A machine-learned model estimated all of the following values to approximate the stated functional; they are not calculations or measurements. Some random noise has been added.

The total binding energy (energy released on assembling the neutral cluster from isolated neutral defects) obtained with ML-estimated HSE for a dopant-vacancy complex of composition S2TeV in diamond cubic silicon (Fd-3m) is about 8.4 eV.
With exchange and correlation described by ML-estimated HSE, the interstitial trapping energy (energy before capture minus energy after, neutral charge states throughout) for one Au atom in an interstitial position added to a monovacancy with one Ga substituted in its first shell in Si is 5.6 eV.
For the Co-Mn pair (Co_i–Mn_i) in zinc-blende Si0.5Ge0.5 (long-range-ordered alloy), the binding energy (positive if they attract) (between neutral defects) expected from ML-estimated HSE is 1.0 eV.
Result for a C–Mg defect pair (C_Si–Mg_Ge) in zinc blende Si0.5Ge0.5 (chemically ordered alloy), ML-estimated HSE level, binding energy (positive if they attract) (between neutral defects): about 1.69 eV.
For a vacancy of Si next to Cd on Ge's site in zinc-blende SiGe (F-43m, an ordered alloy), the binding energy (positive if they attract) (between neutral defects) expected from ML-estimated HSE is 2.1 eV.
We consider Mo on Ge's site next to interstitial C in diamond-cubic Ge (Fd-3m), for which the ML-estimated HSE binding energy for neutral defects (positive if bound) is 2.9 eV.
The predicted binding energy of the complex (energy released on pairing) for neutral pair from neutral constituents for Bi on a lattice site complexed with a Ni interstitial defect in Ge (germanium), using ML-estimated HSE, is 0.4 eV.
The ML-estimated HSE prediction for the binding energy of the complex (neutral defects, energy cost of separating the pair) of the Ru-S pair (Ru_i–S_i) in zinc-blende Si0.5Ge0.5 (F-43m, No. 216, an ordered alloy) is about 0.6 eV.
If ML-estimated HSE is used for a monovacancy with one Zn and two Ge substituted in its first shell in diamond cubic Si (Fd-3m) (remark: all defects neutral), the resulting overall binding energy is 3.10 eV.
Density functional theory with ML-estimated HSE puts the trap binding energy (last interstitial only, all species neutral, positive if trapped) for the Ti_i defect bound to a complex of one vacancy and three P on adjoining lattice sites in diamond-cubic Ge (Fd-3m) at 3.83 eV.
According to ML-estimated HSE, the binding energy of the added interstitial for the Pd interstitial bound to a monovacancy with two Ga substituted in its first shell in diamond-cubic Ge (Fd-3m) (remark: all defects neutral) equals about 3.2 eV.
The value we adopt for the ML-estimated HSE binding energy (positive if they attract) (between neutral defects) of substitutional vanadium next to substitutional chlorine in diamond-cubic Ge is 1.97 eV.
Based on ML-estimated HSE, the interstitial-to-cluster binding energy for Nb at an interstitial site added to the Ga4V complex in diamond cubic elemental silicon (Fd-3m, #227) (remark: all defects neutral) is estimated at 2.03 eV.
